These calculated values have been blurred a little, so none is exact

crystal & space group & system & theory & remark & result \\
\hline
zinc-blende InP & - & C-for-P substitution next to a P vacancy defect & approximate HSE06 hybrid DFT & - & binding energy (positive if they attract) (C_P(-1) + v_P(+1) → C_P–v_P(0)) 0.55 eV \\
HfO2 & Pca21 & F on O's site next to N on O's site & approximate HSE06 hybrid DFT & - & binding energy (positive if they attract) (between neutral defects) 4.09 eV \\
monoclinic InGaZnO₄ & P2/m & Al-for-Zn substitution next to H at an interstitial site, an ordered alloy & approximate HSE06 hybrid DFT & - & binding energy (positive if they attract) (Fermi level at mid-gap) -0.59 eV \\
wurtzite AlN & P63mc & Sc on Al's site next to Y on Al's site & approximate HSE06 hybrid DFT & - & binding energy (positive if they attract) (Sc_Al(0) + Y_Al(0) + e⁻ → Sc_Al–Y_Al(-1)) 0.17 eV \\
monoclinic HfZrO₄ & Pc & Mg-for-Hf substitution next to H at an interstitial site, an ordered alloy & approximate HSE06 hybrid DFT & the host may rearrange around Mg_Hf–H_i(+1); the host may rearrange around Mg_Hf(0) & binding energy (positive if they attract) (Mg_Hf(0) + H_i(+1) → Mg_Hf–H_i(+1)) 1.16 eV \\
cubic In₂O₃ & - & Mo-for-In substitution next to a Zr-for-In substitution & approximate HSE06 hybrid DFT & - & binding energy (positive if they attract) (Mo_In(+1) + Zr_In(+1) → Mo_In–Zr_In(+2)) -0.64 eV \\
romarchite (SnO) & - & K-for-Sn substitution next to H at an interstitial site & approximate HSE06 hybrid DFT & - & binding energy (positive if they attract) (Fermi level at mid-gap) 0.45 eV \\
CuAu-I ordered InGaAs₂ & P-4m2 & Sn-for-In substitution next to a Te-for-As substitution, an ordered alloy & approximate HSE06 hybrid DFT & - & binding energy (positive if they attract) (between neutral defects) -0.5 eV \\
GaSb-I & - & Te-for-Sb substitution next to a Zn-for-Ga substitution & approximate HSE06 hybrid DFT & - & binding energy (positive if they attract) (between neutral defects) 1.47 eV \\
wurtzite GaN & P6₃mc & Mg-for-Ga substitution next to F at an interstitial site & approximate HSE06 hybrid DFT & Mg_Ga–F_i can rearrange into a lower defect; F_i can rearrange into a lower defect & binding energy (positive if they attract) (Mg_Ga(-1) + F_i(0) → Mg_Ga–F_i(-1)) 0.76 eV \\
cassiterite (SnO₂) & - & N-for-O substitution next to a Zn-for-Sn substitution & approximate HSE06 hybrid DFT & - & binding energy (positive if they attract) (N_O(0) + Zn_Sn(0) → N_O–Zn_Sn(0)) 2.31 eV \\
zinc-blende GaAs & - & In-for-Ga substitution next to a Ga vacancy defect & approximate HSE06 hybrid DFT & In_Ga–v_Ga can rearrange into a lower defect; v_Ga can rearrange into a lower defect & binding energy (positive if they attract) (In_Ga(0) + v_Ga(-2) → In_Ga–v_Ga(-2)) 0.14 eV \\